Estimates for ideal, clean interfaces

1. hexagonal La(0001) on top of IrGe(101): ML-predicted r2SCAN+rVV10 work of separation 3.38 J/m²
2. Cmcm LaRh(010) on I41/amd Sn(110): ML-predicted r2SCAN+rVV10 work of separation 2.08 J/m²
3. YPt3(100) on top of bcc W(110): ML-predicted r2SCAN+rVV10 work of separation 5.21 J/m²
4. WB2(0001) on top of ThO2(111): ML-predicted r2SCAN+rVV10 (remark: this method failed a lab check: work of separation) work of separation 1.61 J/m²